Predictions of a model fitted to DFT for real and hypothetical materials

compound; symmetry; system; theory; remark; (1−/0) CTL above the VBM [eV]
Ca4Nb2O9; P21/c; Cr on Nb's site; ML-r²SCAN with HSE06 band edges; further charges may be stable; 2.32
monoclinic Pb3ZrTi2O9; Cm; Pt on the Ti site; ML-r²SCAN with HSE06 band edges; further charges may be stable; 1.72
NaPrTe2; Fd-3m; N on Te's site; ML-HSE; "further charges may be stable; 4f levels left out"; 0.11
trigonal Ra5Ta4O15; P-3m1; Sb on the O site; ML-r²SCAN with HSE06 band edges; further charges may be stable; 2.97
cubic RuGe; P213; Sb on the Ge site; ML-HSE; further charges may be stable; 0.59
cubic scandium oxide (Sc2O3); Ia-3; O vacancy; ML-HSE; further charges may be stable; 5.42
Sr3Ga3SbGe2O14; P321; Mn on Ga's site; ML-HSE; further charges may be stable; 3.53
orthorhombic lithium orthogermanate (Li4GeO4); Cmcm; N on the O site; ML-r²SCAN with HSE06 band edges; further charges may be stable; 3.16
rhombohedral ZnGaAsS; R3m; Mg on the Ga site; ML-r²SCAN with HSE06 band edges; further charges may be stable; 0.04
orthorhombic AgMgUS4; Imma; vanadium on the Ag site; ML-r²SCAN with HSE06 band edges; further charges may be stable; 1.85
C2BeSiS4; I-42m; S vacancy; ML-r²SCAN with HSE06 band edges; further charges may be stable; 1.90
Bi7NbSi8O28; P1; Si on Bi's site; ML-HSE; further charges may be stable; 1.87
rhombohedral Mg2Cd2SeS3; R3m; B on the Se site; ML-HSE; further charges may be stable; 1.36
triclinic NbSe2Cl2; P-1; H in an interstitial position; ML-HSE; further charges may be stable; 0.88
rhombohedral Zn2ScAlS5; R3m; S vacancy; ML-DD-RSH-CAM; further charges may be stable; 2.78
rhombohedral K3Tl3PbBr8; R-3m; Br vacancy; ML-r²SCAN+rVV10 with HSE06 band edges; further charges may be stable; 3.19
rhombohedral BaGe7N10; R3m; C on the N site; ML-HSE; further charges may be stable; 1.57
orthorhombic Os2P3; Pbcn; C on the P site; ML-r²SCAN with HSE06 band edges; further charges may be stable; 0.19
orthorhombic aluminum tetraoxycarbide (Al4CO4); Cmc21; N on the O site; ML-HSE; further charges may be stable; 2.20
SrNiOsO6; P312; Sr on Ni's site; ML-r²SCAN with HSE06 band edges; further charges may be stable; 1.24
monoclinic Bi2PdZrO6; C2; vanadium on the Zr site; ML-HSE; further charges may be stable; 1.48
monoclinic YSc3Mo6N12; C2/m; native N interstitial; ML-r²SCAN with HSE06 band edges; further charges may be stable; 0.41
orthorhombic WMoTe4; Pnma; Sb on the Mo site; ML-r²SCAN with HSE06 band edges; further charges may be stable; 0.52
MgMnGa4S8; C2/c; Mg on Ga's site; ML-r²SCAN with HSE06 band edges; further charges may be stable; 0.67